Sr$_{4}$Ta$_{2}$O$_{9}$ (P6$_{3}$/m, no. 176), F$_{\mathrm{O}}$ / ML-r²SCAN with HSE06 band edges (remark: further charges may be stable) / transition level above valence band (+1/0): 4.7 eV